ML-HSE06 predicts that CaY2HfSe6 in Fdd2 has a high-frequency dielectric constant ε_∞ of 6.38.